{"compound": "tetragonal CaO2(001) deposited on cubic CaF2(111), coincidence cell 3", "method": "ML-r²SCAN+rVV10", "remark": "this method failed a lab check", "work of separation per unit area [J/m²]": 0.44}
{"compound": "tetragonal AlInP2(112) [zincblende (110)] deposited on kesterite Cu2ZnSnS4(100), coincidence cell 2", "method": "ML-r²SCAN+rVV10", "remark": "this method failed a lab check", "work of separation per unit area [J/m²]": 1.06}
{"compound": "monoclinic PrCuS2(001) deposited on hexagonal GaN(10-10)", "method": "ML-r²SCAN+rVV10", "remark": "this method failed a lab check", "work of separation per unit area [J/m²]": 1.22}
{"compound": "tetragonal TlInSe2(100) deposited on X1-La2SiO5(10-1)", "method": "ML-r²SCAN+rVV10", "remark": "this method failed a lab check", "work of separation per unit area [J/m²]": 0.49}
{"compound": "cubic ZnS(110) deposited on orthorhombic SrV2O6(001)", "method": "ML-r²SCAN+rVV10", "remark": "this method failed a lab check", "work of separation per unit area [J/m²]": 0.56}
{"compound": "P63/mmc SrCuAs(10-10) on P4/nmm Ta2Se(001)", "method": "ML-r²SCAN+rVV10", "remark": "this method failed a lab check", "work of separation per unit area [J/m²]": 0.53}
{"compound": "zinc-blende ZnTe(110) deposited on cubic LaMg(100)", "method": "ML-r²SCAN+rVV10", "remark": "this method failed a lab check", "work of separation per unit area [J/m²]": 1.85}
{"compound": "hexagonal Cd(0001) deposited on trigonal CaMg2As2(0001)", "method": "ML-r²SCAN+rVV10", "remark": "this method failed a lab check", "work of separation per unit area [J/m²]": 0.77}
{"compound": "CsCl-type TmTl(111) deposited on cubic TiN(100)", "method": "ML-r²SCAN+rVV10", "remark": "this method failed a lab check", "work of separation per unit area [J/m²]": 1.75}
{"compound": "trigonal Li2CeP2(0001) deposited on tetragonal Ba2PbO4(112)", "method": "ML-r²SCAN+rVV10", "remark": "this method failed a lab check", "work of separation per unit area [J/m²]": 1.39}
{"compound": "tetragonal BiOI(001) deposited on cubic BaSnO3(110), coincidence cell 4", "method": "ML-r²SCAN+rVV10", "remark": "this method failed a lab check", "work of separation per unit area [J/m²]": 0.30}
{"compound": "hexagonal NbN(10-12) deposited on rhombohedral AlF3(0001)", "method": "ML-r²SCAN+rVV10", "remark": "this method failed a lab check", "work of separation per unit area [J/m²]": 1.79}
{"compound": "P-4m2 InGaAs2(100) [zincblende (110)] on P3121 AlAsO4(01-12)", "method": "ML-r²SCAN+rVV10", "remark": "this method failed a lab check", "work of separation per unit area [J/m²]": 0.95}
{"compound": "tetragonal FePt(101) deposited on rhombohedral InGaZnO4(11-20)", "method": "ML-r²SCAN+rVV10", "remark": "this method failed a lab check", "work of separation per unit area [J/m²]": 1.78}
{"compound": "tetragonal Mo3B2(100) deposited on hexagonal AuSn(10-10)", "method": "ML-r²SCAN+rVV10", "remark": "this method failed a lab check", "work of separation per unit area [J/m²]": 3.01}
{"compound": "cubic InP(111)B deposited on rhombohedral CaGa2As2(10-14)", "method": "ML-r²SCAN+rVV10", "remark": "this method failed a lab check", "work of separation per unit area [J/m²]": 1.09}